NbTl$_3$As$_6$O$_{19}$ [No. 161] by ML-DFT (r2SCAN) -> elastic shear modulus 20.3 GPa
Ba$_8$Pt$_3$Bi$_3$ [No. 146] by ML-r²SCAN+rVV10 -> elastic shear modulus 12.8 GPa
Mg$_8$ZnS$_9$ [No. 148] by ML-DFT (r2SCAN) -> elastic shear modulus 54 GPa
Zn$_2$Sn$_4$Sb$_3$Au$_{12}$ [No. 35] by ML-DFT (r2SCAN) -> elastic shear modulus 20.4 GPa
Ba$_{18}$Al$_3$CrO$_{24}$ [No. 7] by ML-r²SCAN+U -> elastic shear modulus 33.6 GPa
Mg$_2$MnSn$_3$(PO$_4$)$_6$ [No. 146] by ML-r²SCAN+U -> elastic shear modulus 54 GPa
Sr$_2$Pt$_5$Ga$_4$ [No. 69] by ML-DFT (r2SCAN) -> elastic shear modulus 45.0 GPa
Ta$_4$Sc$_9$La$_7$ [No. 123] by ML-DFT (r2SCAN) -> elastic shear modulus 26.4 GPa